Machine-learning estimates for known or invented materials (not calculations):

ML-r2SCAN+rVV10 on a learned potential's paths run on Cd₂Si₃Se₈ (space group P4̄), Se diffusing interstitially, path: the easiest finished: migration barrier = 0.4 eV
ML-r2SCAN run on Mg₃CoPt₄ (space group P2/m) finished: shear modulus = 69 GPa
ML-r2SCAN+rVV10 run on Tl₅ICl₄ (space group C2/m) finished: hole mass = 0.5 m_e
ML-r2SCAN run on MnAu₆Al (space group Fmmm) finished: energy of formation = -0.2 eV/atom
ML-r2SCAN+rVV10 run on amorphous Sb7As2Se91 (remark: a learned potential made the glass) finished: Young's modulus = 13 GPa
ML-r2SCAN run on non-crystalline La₀.₄₂Ga₀.₄Ge₀.₁₈O₁.₅₉ (remark: a learned potential made the glass) finished: static dielectric constant = 16
ML-DD-RSH-CAM run on Zn₂Be₇S₈ (space group P4̄m2), S vacancy (VS) (remark: further charges may be stable) finished: transition level above valence band (0/-1) = 2.5 eV
ML-HSE06 run on Sr₂LaAlO₅ (space group Cmc2₁), (010) surface, from the bulk band edges finished: ionization energy = 6.3 eV
ML-HSE06 run on Ag(NH3)F (space group P21/m) finished: electronic permittivity = 2.8
ML-r2SCAN run on La₂Si₂O₇ (lanthanum disilicate) (space group Pnma) finished: hole mass = 4 m_e
ML-r2SCAN with HSE06 band edges run on ZnRh₂Se₄ (space group Fd3̄m), F substitutional on Se (FSe) (remark: further charges may be stable) finished: transition level above valence band (+1/0) = 1.0 eV
ML-r2SCAN+rVV10 run on Ba (110) on a Mo-terminated Mo₃Si (110) substrate (remark: this method failed a lab check) finished: work of separation = 2.1 J/m²
an ML model of a dielectric-dependent hybrid with spin–orbit coupling run on PbTiO₃–BiY₀.₇₅Al₀.₂₅O₃ heterointerface (substrate: KTaO₃(001)) (remark: this method failed a lab check) finished: hole barrier from the first layer into the second = 0.0 eV
ML-r2SCAN run on AlFeNi₆B₄ (space group Fmm2) finished: estimated band gap = 0.0 eV
ML-r2SCAN+rVV10 run on V(110) on CoSi2(110) (fluorite structure) (remark: this method failed a lab check) finished: work of separation = 4.9 J/m²
ML-r2SCAN run on Pd₉PtGa₂ (space group P4/mmm) finished: plasma frequency = 3.7 eV
ML-r2SCAN run on Hf5Sb3C (space group P63/mcm) finished: phonon-limited resistivity at 300 K = 124 μΩ cm
an ML model of a dielectric-dependent hybrid with spin–orbit coupling run on β-AlGaO₃–β-Ga₁.₂₅Al₀.₇₅O₃ heterointerface (substrate: β-Al₁.₂₅Ga₀.₇₅O₃(2̄01)) (remark: this method failed a lab check) finished: electron barrier from the first layer into the second = -0.3 eV
ML-r2SCAN+rVV10 with HSE06 band edges run on monolayer WSe2 on Ni(111) (remark: this method failed a lab check) finished: electron barrier = 0.8 eV
ML-r2SCAN run on BaCaLuSn₂O₂N₂F₅ (space group I4̄) finished: energy of formation = -2.7 eV/atom
ML-GW (G0W0@HSE06) run on Ta₈NiSe₄S₄ (space group Pnma) finished: estimated band gap = 0.3 eV
ML-r2SCAN with HSE06 band edges run on Ni₂Hf₇O₁₆ (space group R3̄), Hf-on-Ni antisite (HfNi), at the allowed chemical potentials that minimize its formation energy (remark: further charges may be stable) finished: formation energy with Fermi level in mid gap = 0.0 eV
ML-r2SCAN run on (La,W)O_x-inserted amorphous SiO₂/HfO₂ at a cation dose of 3.6×10¹⁴ cm⁻² (50% La, 50% W) (remark: a learned potential made the glass; this method failed a lab check; the HfO2 is largely crystalline) finished: threshold shift = -0.42 V
ML-HSE06 run on CsLiUBr₆ (space group R3̄m) finished: estimated band gap = 3.1 eV